| compound | symmetry | theory | transverse elastic wave velocity vt [km/s] |
|---|---|---|---|
| Y3IrAu2Ga3 | P-62m, no. 189 | ML-r2SCAN | 2.12 |
| MgSe2O6F2 | P-3, no. 147 | ML-r2SCAN+rVV10 | 2.30 |
| Ti2Mo3 | Fm-3m, no. 225 | ML-r2SCAN | 2.43 |
| Ca2YRbS4 | P2/m, no. 10 | ML-r2SCAN | 3.31 |
| Y2CuSb4 | P4/nmm | ML-r2SCAN+rVV10 | 2.26 |
| Th8Mn3Fe8Ni | Fm-3m, no. 225 | ML-r2SCAN | 1.79 |
| La4Ti3O12 | R32, no. 155 | ML-r2SCAN | 3.38 |
| Pd6Cu2Si | P42/mnm | ML-r2SCAN | 2.22 |